Surrogate-model predictions

Compound  Space group  System  Functional  Pair binding energy (energy cost of separating the pair) for C_O•••••• + Cu_Hf′′ -> (C_O–Cu_Hf)•••• [eV]
monoclinic HfO2  P21/c  C on O's site next to Cu on Hf's site  ML-DFT-HSE06  4.14